# Properties predicted by machine learning (not first-principles results)

When Si_{Se} in Ge1 In1 Se1 (R-3m) (in the growth environment that most promotes this defect) is calculated with ML-r²SCAN+rVV10 with HSE06 band edges (remark: further charges may be stable), the midgap formation energy is 1.93 eV.
When Va_{Se} in Ce1 K2 Se3 (C2/m) (in the growth environment that most promotes this defect) is calculated with ML-r²SCAN+rVV10 with HSE06 band edges (remark: further charges may be stable), the midgap formation energy is 0.31 eV.
When Te_{i} in Cs1 In5 Te8 (P2) (in the growth environment that most promotes this defect) is calculated with ML-r²SCAN+rVV10 with HSE06 band edges (remark: further charges may be stable), the midgap formation energy is 0.99 eV.
We ran ML-r²SCAN with HSE06 band edges on Fe_{Ti} in O6 Sr1 Te1 Ti1 (P312) (in the growth environment that most promotes this defect) (remark: further charges may be stable) and found that its midgap formation energy is 0.56 eV.
When Au_{Ag} in Ag2 Hg1 S1 Si1 Te3 (Cm) is calculated with an ML model of the study of a defect (r²SCAN+rVV10, against HSE06's band edges) (remark: further charges may be stable), the E_f(defect) at E_F = (E_V + E_C)/2 for the most favorable chemical potentials is 0.37 eV.
We ran an ML model of the study of a defect (r²SCAN, against HSE06's band edges, with one trapped carrier's self-interaction removed) on La on Al's site in Al2CS (I-42d) (remark: further charges may be stable) and found that its E_f(defect) at E_F = (E_V + E_C)/2 for the most favorable chemical potentials is 3.52 eV.
When interstitial H in MoTe2O7 (Pmn21) is calculated with an ML model of the study of a defect (r²SCAN+rVV10, against HSE06's band edges) (remark: further charges may be stable), the E_f(defect) at E_F = (E_V + E_C)/2 for the most favorable chemical potentials is 0.13 eV.
When Sb_{C} in C9H21Bi (Pc) is calculated with an ML model of the study of a defect (r²SCAN+rVV10, against HSE06's band edges) (remark: further charges may be stable), the E_f(defect) at E_F = (E_V + E_C)/2 for the most favorable chemical potentials is 2.88 eV.
When Tb_{i} in K1 O2 Tb1 (P6_3/mmc) (in the growth environment that most promotes this defect) is calculated with ML-r²SCAN with HSE06 band edges (remark: further charges may be stable), the midgap formation energy is 4.09 eV.
We ran an ML model of the study of a defect (r²SCAN, against HSE06's band edges) on interstitial F in Hg2Ge2AsP3 (C2) (remark: further charges may be stable) and found that its E_f(defect) at E_F = (E_V + E_C)/2 for the most favorable chemical potentials is 1.32 eV.
When Li_{Ca} in Ca2 Se4 Si1 (Pnma) (in the growth environment that most promotes this defect) is calculated with ML-r²SCAN+rVV10 with HSE06 band edges (remark: further charges may be stable), the midgap formation energy is -0.09 eV.
We ran ML-r²SCAN with HSE06 band edges on Sb_{i} in B3 O6 Sb1 (R3) (in the growth environment that most promotes this defect) (remark: further charges may be stable) and found that its midgap formation energy is 3.84 eV.